Approximate values: calculated results with some random noise added.

In this work, the energy difference ΔE (Si site in the bulk-like region of Si0.25Ge0.75 minus main interfacial site) for indium replacing germanium or silicon at the interface between the Ge layer and the Si0.25Ge0.75(001) substrate (1.59×10¹⁴ atoms/cm²) (remark: the alloy is an ordered stand-in) at the approximate r²SCAN level is 0.10 eV.
Note that the approximate HSE06 with spin–orbit coupling segregation energy relative to the bulk for Sb at film void site 1 (neighbors Ti ×1, Ge ×4, Si ×5) in a-Ti0.50(Si,Ge)0.50/Si0.5Ge0.5 contact stack sample #14 is 1.3 eV.
Modelling a film of crystalline IrW on a-Al2O3, with 2 interfacial O atoms per nm² (remark: a learned potential made the glass; doubtful) with approximate r2SCAN with HSE06 band edges, one finds that the φ_Bp is 3.70 eV.
Based on approximate r²SCAN, the segregation energy E_seg from the InP interior for Sb in place of As or P at the interface of In0.5Al0.5As on InP(001) (0.72×10¹⁴ per cm²) is estimated at about -0.06 eV.
